Approximate values from a learned model for known or invented materials (not calculations):

When the RhSn₂–SiGe(001) interface is calculated with ML-r2SCAN with HSE06 band edges (remark: this method failed a lab check), the electron barrier is 0.8 eV.

When amorphous SiZrON (21.5 at.% Si, 16.9 at.% Zr, 31.4 at.% O and 30.2 at.% N) is calculated with ML-r2SCAN with HSE06's shift (remark: a learned potential made the glass; this method failed a lab check), the predicted Tauc gap is 3.6 eV.

When largely disordered CdPt on amorphous ZrO2 with 7 O/nm² between them is calculated with ML-r²SCAN (remark: a learned potential made the glass; this method failed a lab check), the effective work function is 5.6 eV.

When orthorhombic PbGe₂O₆ (Pnnm, #58) is calculated with ML-GGA-PBEsol, the shear modulus is 96 GPa.

When cubic Bi₁₂ZrO₂₀ (I23, #197) is calculated with ML-r2SCANh, the electronic permittivity is 5.4.

When PbTe2Se6 (C2/m) is calculated with ML-r2SCAN and r2SCAN+rVV10, the static permittivity is 72.

When K₂PdCl₄(111) on top of LaN(100) is calculated with ML-r2SCAN+rVV10 with HSE06 band edges, the valence offset (film less substrate) is -2.2 eV.

We ran ML-r²SCAN on trigonal SrCa₃F₈ (P3m1, #156) (at a temperature of 300 K) and found that its isotopically pure lattice thermal conductivity is 2.8 W/(m K).